Estimated by a model fitted to DFT

Crystal & Theory & Remark & Work of separation per unit area [J m-2] \\
\hline
RbErS$_{2}$ (0001) (R$\bar{3}$m) covered by HfIr$_{3}$ (110) (Pm$\bar{3}$m) & surrogate r²SCAN+rVV10 & this method failed a lab check: work of separation & 0.45 \\